Si0.71875Ge0.25Sn0.03125/Si0.25Ge0.75 heterojunction, coherently strained to (110)-oriented Si0.03Ge0.97 by ML-HSE06 with spin–orbit coupling (remark: this method failed a lab check) → conduction band offset E_c(Si0.25Ge0.75) − E_c(Si0.71875Ge0.25Sn0.03125) 0.2 eV
ZnSe/In0.5Al0.5P on GaAs0.9375P0.0625(001) by ML-HSE06 with spin–orbit coupling (remark: this method failed a lab check) → conduction band offset E_c(In0.5Al0.5P) − E_c(ZnSe) 0.1 eV
AlAs0.5Sb0.5/AlAs0.4375Sb0.5625 heterojunction, coherently strained to (110)-oriented GaSb by ML-HSE06 with spin–orbit coupling (remark: this method failed a lab check) → conduction band offset E_c(AlAs0.4375Sb0.5625) − E_c(AlAs0.5Sb0.5) 0.1 eV
In0.125Ga0.875Sb/Al0.9375Ga0.0625Sb heterojunction, coherently strained to (001)-oriented Al0.9375Ga0.0625Sb by ML-HSE06 with spin–orbit coupling (remark: this method failed a lab check) → conduction band offset E_c(Al0.9375Ga0.0625Sb) − E_c(In0.125Ga0.875Sb) 0.6 eV
Al0.0625Ga0.9375As/GaAs0.0625Sb0.9375 heterojunction, coherently strained to (110)-oriented InP by ML-HSE06 with spin–orbit coupling (remark: this method failed a lab check) → conduction band offset E_c(GaAs0.0625Sb0.9375) − E_c(Al0.0625Ga0.9375As) 0.6 eV
Hg0.5Zn0.5Te/Hg0.375Cd0.625Se0.5625Te0.4375 on In0.125Al0.875Sb(001) by ML-HSE06 with spin–orbit coupling (remark: this method failed a lab check) → conduction band offset E_c(Hg0.375Cd0.625Se0.5625Te0.4375) − E_c(Hg0.5Zn0.5Te) -0.5 eV
In0.125Al0.625Ga0.25As0.25Sb0.75/MgSe0.625Te0.375 on In0.125Al0.875Sb(001) by ML-HSE06 with spin–orbit coupling (remark: this method failed a lab check) → conduction band offset E_c(MgSe0.625Te0.375) − E_c(In0.125Al0.625Ga0.25As0.25Sb0.75) 0.2 eV
InAs0.4375P0.5625/In0.875Al0.125As heterojunction, coherently strained to (110)-oriented Ge by ML-HSE06 with spin–orbit coupling (remark: this method failed a lab check) → conduction band offset E_c(In0.875Al0.125As) − E_c(InAs0.4375P0.5625) -0.1 eV
InAs/In0.375Al0.625As0.125P0.875 heterojunction, coherently strained to (001)-oriented GaAs by ML-HSE06 with spin–orbit coupling (remark: this method failed a lab check) → conduction band offset E_c(In0.375Al0.625As0.125P0.875) − E_c(InAs) 0.7 eV
Ge/CdS heterojunction, coherently strained to (001)-oriented Ge by ML-HSE06 with spin–orbit coupling (remark: this method failed a lab check) → conduction band offset E_c(CdS) − E_c(Ge) -0.5 eV
GaAs0.6875Sb0.3125/Zn0.3125Mg0.6875Te on MgSe0.1875Te0.8125(110) by ML-HSE06 with spin–orbit coupling (remark: this method failed a lab check) → conduction band offset E_c(Zn0.3125Mg0.6875Te) − E_c(GaAs0.6875Sb0.3125) 1.7 eV
GaAs/Zn0.1875Mg0.8125S heterojunction, coherently strained to (001)-oriented AlAs0.875P0.125 by ML-HSE06 with spin–orbit coupling (remark: this method failed a lab check) → conduction band offset E_c(Zn0.1875Mg0.8125S) − E_c(GaAs) 0.4 eV
Al0.5Ga0.5As0.1875Sb0.8125/In0.25Al0.75Sb heterojunction, coherently strained to (110)-oriented Al0.1875Ga0.8125Sb by ML-HSE06 with spin–orbit coupling (remark: this method failed a lab check) → conduction band offset E_c(In0.25Al0.75Sb) − E_c(Al0.5Ga0.5As0.1875Sb0.8125) 0.2 eV
In0.0625Ga0.9375N/AlN heterojunction, coherently strained to (0001)-oriented AlN by ML-HSE06 with spin–orbit coupling (remark: this method failed a lab check) → conduction band offset E_c(AlN) − E_c(In0.0625Ga0.9375N) 1.6 eV
InP/Al0.25Ga0.75Sb heterojunction, coherently strained to (001)-oriented InAs by ML-HSE06 with spin–orbit coupling (remark: this method failed a lab check) → conduction band offset E_c(Al0.25Ga0.75Sb) − E_c(InP) 0.7 eV
GaAs0.6875Sb0.3125/In0.125Ga0.875As on In0.375Ga0.625As(001) by ML-HSE06 with spin–orbit coupling (remark: this method failed a lab check) → conduction band offset E_c(In0.125Ga0.875As) − E_c(GaAs0.6875Sb0.3125) -0.2 eV
In0.4375Al0.5625As/InAs0.625P0.1875Sb0.1875 on GaSb(001) by ML-HSE06 with spin–orbit coupling (remark: this method failed a lab check) → conduction band offset E_c(InAs0.625P0.1875Sb0.1875) − E_c(In0.4375Al0.5625As) -0.6 eV
In0.9375Al0.0625As0.875Sb0.125/In0.6875Al0.25Ga0.0625P heterojunction, coherently strained to (001)-oriented In0.25Ga0.75As by ML-HSE06 with spin–orbit coupling (remark: this method failed a lab check) → conduction band offset E_c(In0.6875Al0.25Ga0.0625P) − E_c(In0.9375Al0.0625As0.875Sb0.125) 0.7 eV
Al0.3125Ga0.6875As0.5P0.5/In0.25Al0.5625Ga0.1875As on GaSb(110) by ML-HSE06 with spin–orbit coupling (remark: this method failed a lab check) → conduction band offset E_c(In0.25Al0.5625Ga0.1875As) − E_c(Al0.3125Ga0.6875As0.5P0.5) 0.1 eV
MgS0.125Se0.625Te0.25/Al0.25Ga0.75As0.0625Sb0.9375 on GaAs0.1875Sb0.8125(110) by ML-HSE06 with spin–orbit coupling (remark: this method failed a lab check) → conduction band offset E_c(Al0.25Ga0.75As0.0625Sb0.9375) − E_c(MgS0.125Se0.625Te0.25) 0.0 eV
In0.25Ga0.75Sb/In0.25Al0.75Sb heterojunction, coherently strained to (001)-oriented In0.25Al0.75Sb by ML-HSE06 with spin–orbit coupling (remark: this method failed a lab check) → conduction band offset E_c(In0.25Al0.75Sb) − E_c(In0.25Ga0.75Sb) 0.8 eV
In0.25Al0.75As/Al0.625Ga0.375As0.5Sb0.5 heterojunction, coherently strained to (001)-oriented GaAs by ML-HSE06 with spin–orbit coupling (remark: this method failed a lab check) → conduction band offset E_c(Al0.625Ga0.375As0.5Sb0.5) − E_c(In0.25Al0.75As) 0.0 eV
In0.875Ga0.125As/In0.5Al0.5As heterojunction, coherently strained to (110)-oriented AlSb by ML-HSE06 with spin–orbit coupling (remark: this method failed a lab check) → conduction band offset E_c(In0.5Al0.5As) − E_c(In0.875Ga0.125As) 0.5 eV
InAs/In0.4375Al0.5625As0.625P0.375 heterojunction, coherently strained to (001)-oriented GaAs by ML-HSE06 with spin–orbit coupling (remark: this method failed a lab check) → conduction band offset E_c(In0.4375Al0.5625As0.625P0.375) − E_c(InAs) 0.9 eV
AlAs0.0625Sb0.9375/In0.3125Al0.6875As0.375Sb0.625 heterojunction, coherently strained to (001)-oriented GaSb by ML-HSE06 with spin–orbit coupling (remark: this method failed a lab check) → conduction band offset E_c(In0.3125Al0.6875As0.375Sb0.625) − E_c(AlAs0.0625Sb0.9375) -0.2 eV
MgS/Al0.4375Ga0.5625As0.75Sb0.25 heterojunction, coherently strained to (001)-oriented InP by ML-HSE06 with spin–orbit coupling (remark: this method failed a lab check) → conduction band offset E_c(Al0.4375Ga0.5625As0.75Sb0.25) − E_c(MgS) -0.3 eV
InAs0.125P0.75Sb0.125/Al0.875Ga0.125Sb on InP(001) by ML-HSE06 with spin–orbit coupling (remark: this method failed a lab check) → conduction band offset E_c(Al0.875Ga0.125Sb) − E_c(InAs0.125P0.75Sb0.125) 0.7 eV
In0.4375Ga0.5625As0.9375Sb0.0625/In0.8125Ga0.1875As0.6875P0.3125 heterojunction, coherently strained to (001)-oriented AlAs0.125Sb0.875 by ML-HSE06 with spin–orbit coupling (remark: this method failed a lab check) → conduction band offset E_c(In0.8125Ga0.1875As0.6875P0.3125) − E_c(In0.4375Ga0.5625As0.9375Sb0.0625) 0.1 eV
In0.9375Ga0.0625As/In0.1875Al0.0625Ga0.75Sb heterojunction, coherently strained to (001)-oriented InAs by ML-HSE06 with spin–orbit coupling (remark: this method failed a lab check) → conduction band offset E_c(In0.1875Al0.0625Ga0.75Sb) − E_c(In0.9375Ga0.0625As) 0.9 eV
In0.1875Ga0.8125N/In0.125Al0.5Ga0.375N heterojunction, coherently strained to (0001)-oriented GaN by ML-HSE06 with spin–orbit coupling (remark: this method failed a lab check) → conduction band offset E_c(In0.125Al0.5Ga0.375N) − E_c(In0.1875Ga0.8125N) 0.7 eV
In0.3125Al0.6875As0.375Sb0.625/AlSb on InAs(001) by ML-HSE06 with spin–orbit coupling (remark: this method failed a lab check) → conduction band offset E_c(AlSb) − E_c(In0.3125Al0.6875As0.375Sb0.625) 0.2 eV
In0.875Al0.125As/In0.3125Al0.6875As0.875P0.125 heterojunction, coherently strained to (110)-oriented InP by ML-HSE06 with spin–orbit coupling (remark: this method failed a lab check) → conduction band offset E_c(In0.3125Al0.6875As0.875P0.125) − E_c(In0.875Al0.125As) 0.7 eV